Estimates for ideal, clean interfaces

Task: estimate the ML-r2SCAN+rVV10 result for R-3m KPrO2(10-14) on a P-3m1 BaMg2P2(0001) substrate.
Answer: work of separation 0.9 J/m²

Q: What does ML-r2SCAN+rVV10 give for Fm-3m Co(111) on Pm-3m CuAu3(100)?
A: The work of separation is 3.4 J/m².